Surrogate-model predictions

With ML-predicted r²SCAN+rVV10, we obtain for P6/mmm YSi2(10-10) on R-3 MnTiO3(01-12) (remark: this method failed a lab check: work of separation) an ideal work of separation of 1.1 J m-2.

With ML-predicted r²SCAN+rVV10, we obtain for Pm-3m ErMg(111) on P63/mmc Ti(10-11) an ideal work of separation of 2.8 J m-2.

With ML-predicted r²SCAN+rVV10, we obtain for BAs(111)B/SiO₂(001) [I4̄2d] an ideal work of separation of 1.5 J m-2.

With ML-predicted r²SCAN+rVV10, we obtain for K(110)/Nb₂B₃(010) an ideal work of separation of 0.7 J m-2.

With ML-predicted r²SCAN+rVV10, we obtain for TaNi₃(010)/CuAlTe₂(110) (remark: this method failed a lab check: work of separation) an ideal work of separation of 2.6 J m-2.

Calculations on NiSi(001)/RbSmO₂(101̄4) with ML-predicted r²SCAN+rVV10 (remark: this method failed a lab check: work of separation) yield an ideal work of separation of 1.2 J m-2.

Calculations on P4/mmm CuAu(101) on I4/mmm Rb2HgO2(001) with ML-predicted r²SCAN+rVV10 (remark: this method failed a lab check: work of separation) yield an ideal work of separation of 0.4 J m-2.

Calculations on PdGa(111)/Rh₂P(111) with ML-predicted r²SCAN+rVV10 yield an ideal work of separation of 3.1 J m-2.

Calculations on Pnma LaBO3(101) on P4/nmm Ba2OTe(001) with ML-predicted r²SCAN+rVV10 yield an ideal work of separation of 0.9 J m-2.

Calculations on Sr(101̄1)/TaSi₂(0001) with ML-predicted r²SCAN+rVV10 yield an ideal work of separation of 1.8 J m-2.

Calculations on GdSb(100)/Mg₂Si(110) with ML-predicted r²SCAN+rVV10 (remark: this method failed a lab check: work of separation) yield an ideal work of separation of 1.2 J m-2.

Calculations on CuScO₂(112̄0)/cubic C(100) with ML-predicted r²SCAN+rVV10 yield an ideal work of separation of 2.2 J m-2.

With ML-predicted r²SCAN+rVV10, we obtain for Pm-3m TmAu(110) on Pnma BaCeO3(001) (remark: this method failed a lab check: work of separation) an ideal work of separation of 2.1 J m-2.

Calculations on FeCo(110)/Ag(100) with ML-predicted r²SCAN+rVV10 yield an ideal work of separation of 2.9 J m-2.

Calculations on Fm-3m YH2(111) on I-42m Cu2ZnGeS4(110) with ML-predicted r²SCAN+rVV10 (remark: this method failed a lab check: work of separation) yield an ideal work of separation of 1.2 J m-2.

With ML-predicted r²SCAN+rVV10, we obtain for HfSiS(001)/Nb₂Se(001) an ideal work of separation of 0.8 J m-2.